Compound  Symmetry  Case  Functional  Remark  Result
Ti$_2$SiSn$_8$Ge$_7$Te$_{14}$  R3m  T = 300 K  ML-r²SCAN+rVV10  -  isotopically pure lattice thermal conductivity 1.37 W/(m K)
Sb$_4$Se$_{86}$Te$_{10}$ glass  -  -  ML-r²SCAN+rVV10  a learned potential made the glass  formation energy per atom 0.09 eV/atom
FeAlO$_3$(10-10)  R32  from the bulk band edges  ML-DFT-r2SCAN  -  ionization potential 6.54 eV
YAlO$_3$ (100) (Pnma)/Li$_3$Sb (100) (Fm-3m) interface  -  -  ML-r²SCAN+rVV10 with HSE06 band edges  -  valence-band edge of the film above that of the substrate -4.91 eV
junction between InAlAs (18.75% In) and AlGaP (62.5% Al), (110) orientation, at the in-plane lattice constant of In$_{0.125}$Ga$_{0.875}$P  -  -  ML-HSE06 with spin–orbit coupling  this method failed a lab check  conduction-band edge of the second layer above that of the first layer 0.26 eV
ZrAu$_3$Al$_2$  P6$_3$/mmc  -  ML-DFT-r2SCAN  -  plasma frequency 3.93 eV
Si$_{0.95}$Ta$_{0.02}$Sr$_{0.03}$O$_x$N$_y$ glass (N/(N+O) = 0.14)  -  -  ML-DFT-HSE06  a learned potential made the glass  estimated band gap E$_g$ including band-tail states 4.55 eV
Tc in an hcp Co matrix (T = 500 K)  -  -  ML-DFT-r2SCAN  -  grain boundary segregation free energy -0.22 eV
PdSiS$_3$  C2/m  palladium self-interstitial (Pd$_{\mathrm{i}}$)  ML-DFT-HSE06  further charges may be stable  charge-state transition level (+/0) referenced to the VBM 1.07 eV
K$_5$AgPbO$_6$  P-1  -  ML-DFT-r2SCAN  -  G 18.7 GPa
B$_{37}$Co$_{17}$Fe$_{40}$Hf$_6$ glass  -  -  ML-DFT-r2SCAN  a learned potential made the glass  ρ 8.09 g/cm3
Na$_6$PoO$_6$  R-3  neutral vacant oxygen site (VO), under oxygen-rich conditions  ML-DFT-r2SCAN  -  formation energy E$_f$ 2.03 eV
Ag$_2$HgGeSe$_4$  I-42m  -  ML-r²SCANh  -  static k value 15.1
Ba$_2$PdBi  R3m  -  ML-DFT-r2SCAN  -  compression modulus 20.0 GPa
interface between crystalline Ru$_3$AlC$_4$ and a-HfO$_2$  -  -  ML-DFT-r2SCAN  a learned potential made the glass  unrelaxed work of separation 2.35 J/m²
Hf$_5$PdCo$_4$  P4/mmm  -  ML-DFT-r2SCAN  -  G 70 GPa
NbB on α-Ga2O3(0001)  -  -  ML-DFT-r2SCAN  -  energy per unit interface area -0.12 J/m²
stack with a mixed oxide of gadolinium (75%) and yttrium (25%) between amorphous SiO$_2$ and amorphous HfO$_2$  -  -  ML-DFT-r2SCAN  a learned potential made the glass; this method failed a lab check; the HfO2 is largely crystalline  threshold voltage shift -0.439 V
Ba$_4$La$_4$Ir$_2$Au  C2/m  -  ML-DFT-r2SCAN  -  plasma frequency 1.83 eV
La$_2$CuSn$_3$  Fmmm  -  ML-DFT-r2SCAN  -  G 40.2 GPa
Pb$_2$P$_2$S$_7$  P2$_1$/c  -  ML-DFT-r2SCAN  -  static k value 26.3
HfZr on amorphous Al2O3 with 7 O/nm² between them  -  -  ML-DFT-r2SCAN  a learned potential made the glass  unrelaxed work of separation 2.49 J/m²
Li$_6$RaHf$_2$Zr$_2$N$_8$  R-3m  -  ML-DFT-r2SCAN  -  G 108 GPa
MnMoN$_2$  R3m  -  ML-DFT-r2SCAN  -  hole effective mass m$_p$* 0.99 m_0